Estimated by a model fitted to DFT

[estimated r²SCAN+rVV10] Pt(111)/KMgF3(110) stack (remark: this method failed a lab check: a work of adhesion's change between two substrates): ideal work of separation (W_sep) = 0.5 J/m²
[estimated r²SCAN+rVV10] P4/mbm Hf3Ge2(110) on C2/m AlNbO4(110) (remark: this method failed a lab check: work of separation): separation work = 2.3 J/m²
[estimated r²SCAN+rVV10] cubic TaC(100)/CsCl-type LiTl(100): separation work = 1.4 J/m²
[estimated r²SCAN+rVV10] C2/m Nb2Se(001) on R-3m RbPrSe2(10-11) (remark: this method failed a lab check: work of separation): separation work = 0.5 J/m²
[estimated r²SCAN+rVV10] Pm-3m PaIr3(100) on I4/mmm TaNi2(001): separation work = 4.8 J/m²
[estimated r²SCAN+rVV10] Cmcm HfGe2(010) on Fm-3m RbBr(100) (remark: this method failed a lab check: work of separation): separation work = 0.3 J/m²
[estimated r²SCAN+rVV10] I41md NbP(001) on Cmcm LaRh(111): separation work = 2.9 J/m²
[estimated r²SCAN+rVV10] cubic MgAl2O4(110)/cubic AlAs(110): separation work = 1.6 J/m²
[estimated r²SCAN+rVV10] cubic AlP(110)/tetragonal CuAlSe2(110): separation work = 1.7 J/m²
[estimated r²SCAN+rVV10] cubic TmAu(100)/tetragonal TaMoN(001): separation work = 2.5 J/m²
[estimated r²SCAN+rVV10] hexagonal NbN(10-10)/monoclinic Ni3Sn4(001): separation work = 1.8 J/m²
[estimated r²SCAN+rVV10] α-Pt2Si(100)/tetragonal AgGaS2(101) (remark: this method failed a lab check: work of separation): separation work = 1.3 J/m²
[estimated r²SCAN+rVV10] hexagonal SrPd5(0001)/AuCu3-type TmIn3(111): separation work = 3.5 J/m²
[estimated r²SCAN+rVV10] cubic YB12(100)/C-type Ho2O3(100) (remark: this method failed a lab check: work of separation): separation work = 1.5 J/m²
[estimated r²SCAN+rVV10] cubic Laves phase YNi2(110)/cubic SrMg(110): separation work = 2.2 J/m²
[estimated r²SCAN+rVV10] cubic CsPbF3(100)/orthorhombic ThS2(011): separation work = 0.8 J/m²
[estimated r²SCAN+rVV10] cubic PbSe(100)/tetragonal CdZnTe2(112) [zincblende (110)]: separation work = 0.3 J/m²
[estimated r²SCAN+rVV10] monoclinic Ir4Si5(001)/AlB2-type YbSi2(10-11): separation work = 2.3 J/m²
[estimated r²SCAN+rVV10] cubic V3Si(100)/cubic CdTe(100) (remark: this method failed a lab check: work of separation): separation work = 2 J/m²
[estimated r²SCAN+rVV10] monoclinic TaSe3(10-2)/hexagonal TiSe(10-10): separation work = 0.9 J/m²
[estimated r²SCAN+rVV10] tetragonal MgF2(100)/tetragonal LuPO4(110): separation work = 1.6 J/m²
[estimated r²SCAN+rVV10] Fm-3m Ni(111) on Fd-3m Pd13Te3(111): separation work = 3 J/m²
[estimated r²SCAN+rVV10] orthorhombic Pt3Ge2(101)/orthorhombic Ag2BaSnSe4(001) (remark: this method failed a lab check: work of separation): separation work = 0.8 J/m²
[estimated r²SCAN+rVV10] cubic Laves phase ScNi2(100)/cubic Ir(110): separation work = 5.1 J/m²